compound	symmetry	case	theory	remark	result
HfCl₄(213) slab	I4/mmm	-	ML-r2SCAN+rVV10	-	ionisation energy 8.2 eV
amorphous Er₂Mg₂O₅/Ge interface	-	-	ML-r2SCAN with hybrid band edges	a learned potential made the glass; this method failed a lab check; 4f levels left out	CBO (Er₂Mg₂O₅ relative to Ge) 2.5 eV
monolayer SnSe on Ti3C2Cl2	-	-	ML-r2SCAN+rVV10 with HSE06 band edges	this method failed a lab check	Ec − EF at the interface 1.3 eV
monolayer ZrSe₂ contacted by ZrC(100)	-	-	ML-r2SCAN+rVV10	-	unrelaxed separation energy per unit area 0.8 J/m^2
amorphous Sr90Sn10 oxide	-	-	ML-r2SCAN+rVV10	a learned potential made the glass	density 4.6 g cm⁻³
Eu₂Ni₂Ir(101) slab	Immm	-	ML-RPBE	-	OH adsorption energy using the revised PBE functional of Hammer, Hansen and Nørskov -1.2 eV
Pd3Ta on amorphous HfO2	-	-	ML-r²SCAN	a learned potential made the glass	unrelaxed interfacial separation energy per unit area 1.6 J/m^2
rhombohedral ZnSnF₆(011̄2)/hexagonal CdSe(101̄0)	-	-	ML-r2SCAN+rVV10	this method failed a lab check	work of separation W_sep 0.4 J/m^2
In₀.₉₃₇₅Ga₀.₀₆₂₅As₀.₄₃₇₅P₀.₅₆₂₅/ZnₓMg₁₋ₓSe (x = 0.375) heterostructure (substrate: InP(001))	-	-	ML-HSE06 with spin–orbit coupling	this method failed a lab check	VBM of In₀.₉₃₇₅Ga₀.₀₆₂₅As₀.₄₃₇₅P₀.₅₆₂₅ relative to Zn₀.₃₇₅Mg₀.₆₂₅Se 1.2 eV
NaMnSbO₄	Pnma	Vac_O⁰, at the O-rich extreme	ML-r2SCAN+U	-	formation energy E_f 2.6 eV
Cr₃Si contact on 4H-SiC(0001̄)	-	-	ML-r2SCAN with HSE06 band edges	this method failed a lab check	Ec − EF at the interface 1.3 eV
KLa₂AlSe₅	I4/mcm	-	ML-r²SCAN	-	elastic shear modulus 25 GPa
GaAs0.6875Sb0.3125/In0.0625Al0.8125Ga0.125As on GaAs(001)	-	-	ML-HSE06 with spin–orbit coupling	this method failed a lab check	CBM of In₀.₀₆₂₅Al₀.₈₁₂₅Ga₀.₁₂₅As relative to GaAs₀.₆₈₇₅Sb₀.₃₁₂₅ 0.1 eV
Ba₂SrMg₄Ni₂O₉	P2/m	-	ML-r2SCAN+U	-	predicted bandgap 2.3 eV
CaCuAs	P63/mmc, no. 194	holmium-on-copper substitution	ML-r2SCAN with HSE06 band edges	further charges may be stable; 4f levels left out	(0/-1) acceptor level above the valence band 0.5 eV
C12H10BrNO	P-1	-	ML-r2SCAN+rVV10	-	CBM effective mass 6 mₑ